Surrogate-model predictions

With ML-r2SCAN+rVV10, we obtain for Cmcm ZrSi(001) on I4/mmm NbGa3(001) an ideal work of separation (W_sep) of 2.8 J m⁻².